Predictions of a model fitted to DFT for materials that may not exist (not calculations)

compound	space group	functional	remark	result
Mg12ZnBi3Ir2	#186	ML-r2SCAN	-	bandwidth of hyperbolic dispersion 0.000 eV
YIn3Zn8	#156	ML-r2SCAN	probably metallic, and in good metals electrons carry most of the heat	minimum lattice thermal conductivity 0.614 W/m·K
La2NiCu	#11	ML-r2SCAN	-	elastic modulus c13 43 GPa
Sr3Au3Ga8	P-6m2	ML-r2SCAN	-	interband ε2 at 0.75 eV 56
Na2Cd3Se4	#15	ML-r2SCAN+rVV10 shifted to the HSE06 gap	-	ideal solar cell efficiency η (thickness L = 0.5 μm, direct absorption) 21.2 %
GdCo3Ni2	#38	ML-r2SCAN	-	ħω_p (max) 3.78 eV
Na3B3O5(OH)2	#62	ML-r2SCAN	-	isochoric specific heat capacity (298 K) 0.99 J g⁻¹ K⁻¹
Sn2GeTeSe2	#62	ML-r2SCAN+rVV10	-	predicted lowest direct bandgap 0.73 eV
NbNi3CuB	#191	ML-r2SCAN	-	elastic modulus c13 140 GPa
Mg2PbMo2O8	#15	ML-r2SCANh	-	highest magnetic moment on any atom 0.64 μ_B
Ti4CoGa5	P4/mmm	ML-r2SCAN	-	Young's modulus E 196 GPa
PdRh2OB	P4/mmm	ML-r2SCAN	-	reflectivity (550 nm) 54.2 %
Sc3NiB7	#1	ML-r2SCAN	-	elastic modulus c12 84 GPa
La2Zr2O7	#227	ML-r2SCAN	-	ρ_calc 6.03 g/cm³
LiB4GaO8	#65	ML-r2SCAN with spin–orbit coupling	-	valence-band spin splitting 0.00 meV
AlPd5Hf2	#71	ML-r2SCAN	-	cohesive energy 5.44 eV per atom
La2CoCu9Si3	Cc	ML-r2SCAN	-	bandwidth of hyperbolic dispersion 0.000 eV
FeHfTiS5	#12	ML-r2SCAN+rVV10	-	cohesive energy 5.35 eV per atom
SrCaZnAs2	#36	ML-r2SCAN+rVV10 and r2SCAN	-	electron effective mass including polaronic renormalisation 0.360 m₀
Rb2Sb4O11	C2/m	ML-r2SCAN	-	energy separation ΔE to the next valence band 0.006 eV
CrRh14Zn	#123	ML-r2SCAN	-	saturation magnetisation μ_0M_s 0.040 T
Cd8H20Br2CoO6	P-1	ML-r2SCAN+rVV10	-	maximum phonon gap 1682 cm-1
NaLiCrO4	#63	ML-r2SCAN+U	-	elastic modulus c13 30 GPa
Pu6FeTe2	#189	ML-r2SCAN+rVV10	-	ρλ product along the least favorable axis 67 ×10⁻¹⁶ Ω m²